Surrogate-model predictions

Imm2 Cu2GeTe3(101) on Fm-3m HfO2(111) | ML-predicted r2SCAN+rVV10 (remark: this method failed a lab check: work of separation) | work of separation: 0.64 J m-2
Pm-3n V3Ge(100) on Fm-3m Rh(111) | ML-predicted r2SCAN+rVV10 | work of separation: 5.19 J m-2
LaCu2(10-11) (P6/mmm)/NdS(100) (Fm-3m) stack | ML-predicted r2SCAN+rVV10 | work of separation: 1.32 J m-2
P4/mmm FePt(101) on Pnma CaZrO3(100) | ML-predicted r2SCAN+rVV10 (remark: this method failed a lab check: work of separation) | work of separation: 1.29 J m-2
Cr5B3(001) (I4/mcm)/Re(10-10) (P63/mmc) stack | ML-predicted r2SCAN+rVV10 | work of separation: 6.21 J m-2
thortveitite-type Sc2Si2O7(110)/La(111) interface | ML-predicted r2SCAN+rVV10 (remark: this method failed a lab check: a work of adhesion's change between two substrates) | work of separation: 1.25 J m-2
InF3(01-12) (R-3c)/ScAl3C3(0001) (P63/mmc) stack | ML-predicted r2SCAN+rVV10 | work of separation: 2.37 J m-2
TaSb2(001) (C2/m)/ZrNi3(10-10) (P63/mmc) stack | ML-predicted r2SCAN+rVV10 | work of separation: 3.78 J m-2
WN(0001) (P-6m2)/BN(0001) (P63/mmc) stack | ML-predicted r2SCAN+rVV10 (remark: this method failed a lab check: work of separation) | work of separation: 0.8 J m-2
Pnma Co2Si(001) on Pm-3m YMg(111) | ML-predicted r2SCAN+rVV10 | work of separation: 2.97 J m-2
P4/mmm Sr2Nb5O9(001) on Pnma CaZrO3(010) | ML-predicted r2SCAN+rVV10 (remark: this method failed a lab check: work of separation) | work of separation: 2.72 J m-2
PaIr3(100) (Pm-3m)/YSF(10-10) (P63/mmc) stack | ML-predicted r2SCAN+rVV10 (remark: this method failed a lab check: work of separation) | work of separation: 1.58 J m-2